Formula	Space group	Method	Remark	Top optical phonon [cm-1]
Sr$_{4}$ScCu$_{3}$PPt$_{3}$	P-3m1	ML-DFT (r2SCAN)	without LO-TO splitting	275
LiBeGa$_{3}$As$_{4}$	I222	ML-r²SCAN+rVV10	without LO-TO splitting	522
AgIn(SO$_{4}$)$_{2}$	P1	ML-DFT (r2SCAN)	without LO-TO splitting	1243
Cu2PtO3	C2/m	ML-DFT (r2SCAN)	without LO-TO splitting	643
Si$_{8}$C$_{8}$H$_{3}$	P6$_{3}$	ML-DFT (r2SCAN)	without LO-TO splitting	1806
LaMgNTe	P4/nmm	ML-DFT (r2SCAN)	without LO-TO splitting	506
trigonal RbK2Bi2InS6	P-3m1	ML-r²SCAN+rVV10	without LO-TO splitting	284
Nb$_{2}$O$_{5}$	Cmmm	ML-DFT (r2SCAN)	without LO-TO splitting	902
RbIrCdH6	P312	ML-DFT (r2SCAN)	without LO-TO splitting	2052
BaO	Fm-3m	ML-DFT (r2SCAN)	without LO-TO splitting	150
Cr2Ge3	R-3	ML-DFT (r2SCAN)	without LO-TO splitting	283
CsSr$_{3}$Ag$_{4}$Sb$_{3}$Te$_{9}$S$_{3}$	I4mm	ML-r²SCAN+rVV10	without LO-TO splitting	313
H$_{3}$TaF$_{8}$	C2/c	ML-DFT (r2SCAN)	without LO-TO splitting	2667
Ba$_{4}$MgO$_{5}$	P4/nmm	ML-DFT (r2SCAN)	without LO-TO splitting	555
AuInS$_{2}$	I4$_{1}$/a	ML-DFT (r2SCAN)	without LO-TO splitting	372
C$_{12}$H$_{16}$AuS$_{8}$	P1	ML-r²SCAN+rVV10	without LO-TO splitting	3077